Surrogate-model predictions

At the ML-estimated r2SCAN+rVV10 level, a film of hexagonal Ru (101̄0) on rhombohedral NiS (022̄1) shows a work of separation of 3.17 J/m².
According to ML-estimated r2SCAN+rVV10, a film of tetragonal NbIr (110) on cubic Ag (111) has a work of separation of 3 J/m².
At the ML-estimated r2SCAN+rVV10 level, Fd-3m NdMg2(110) on P4/mbm Mo3B2(201) shows a work of separation of 3.16 J/m².
At the ML-estimated r2SCAN+rVV10 level, P-3m1 HfTe2(0001) on Pmc21 AlInN2(110) [wurtzite (10-10)] (remark: this method failed a lab check: work of separation) shows a work of separation of 0.54 J/m².
According to ML-estimated r2SCAN+rVV10, a film of hexagonal LaZn₅ (0001) on orthorhombic Cr₃C (001) has a work of separation of 3.96 J/m².
According to ML-estimated r2SCAN+rVV10, a film of rhombohedral Ba₃As₂O₈ (0001) on orthorhombic OsSb₂ (010) has a work of separation of 0.33 J/m².
At the ML-estimated r2SCAN+rVV10 level, a film of tetragonal Ni₂B (101) on cubic Ac (100) shows a work of separation of 3.42 J/m².
At the ML-estimated r2SCAN+rVV10 level, Fm-3m TaN(100) on Fm-3m Mg2Si(111) (remark: this method failed a lab check: work of separation) shows a work of separation of 0.98 J/m².
According to ML-estimated r2SCAN+rVV10, a film of tetragonal Ti₄O₅ (101) on cubic LiTl (100) has a work of separation of 1.88 J/m².
At the ML-estimated r2SCAN+rVV10 level, Pm-3m TmTl(110) on Immm Ti3B4(001) shows a work of separation of 2.47 J/m².
According to ML-estimated r2SCAN+rVV10, P-3m1 PtSe2(0001) on F-43m ZnS(111)B (remark: this method failed a lab check: work of separation) has a work of separation of 0.44 J/m².
At the ML-estimated r2SCAN+rVV10 level, I-42d CuGaSe2(101) on C2/m ZnV2O6(001) shows a work of separation of 0.32 J/m².